Values estimated by a neural network for real and hypothetical materials (not simulated directly).

With ML-r2SCAN+rVV10 with HSE06 band edges, we obtain for Sb$_2$Te$_3$ monolayer/NiSi$_2$ (111) (remark: this method failed a lab check) an electron barrier of -0.2 eV.

With ML-r2SCAN meta-GGA, we obtain for In$_2$O$_3$-GeO$_2$ glass (35.1 mol% In$_2$O$_3$, balance GeO$_2$) (remark: a learned potential made the glass) a static dielectric constant of 12.

Calculations on the tetragonal NbPd$_3$ (001)/cubic PbS (100) contact, fit 2 with ML-r2SCAN+rVV10 with HSE06 band edges (remark: this method failed a lab check) yield an electron barrier of -0.1 eV.

With ML-r2SCAN meta-GGA, we obtain for CaIn$_3$AsP$_2$ in P3, no. 143 a mean lattice thermal conductivity with one isotope of each element at 300 K by the Boltzmann equation in r2SCAN of 4 W/(m K).

Calculations on TaInAgPS$_3$ in P2$_1$2$_1$2$_1$, no. 19 with ML-r2SCAN meta-GGA yield an electronic permittivity by r2SCAN of 7.1.

Calculations on Ge$_{21}$Se$_{46}$Te$_{33}$ glass with ML-r2SCAN+rVV10 (remark: a learned potential made the glass) yield a Young's modulus of 16 GPa.

Calculations on the (112) surface of BaRhSnGe in P4/nmm with ML-r2SCAN meta-GGA yield a work function of 3.2 eV.

Calculations on Fd-3m C(100) on Pnnm PtGe2(101) with ML-r2SCAN+rVV10 (remark: this method failed a lab check) yield a work of separation of 3.3 J/m².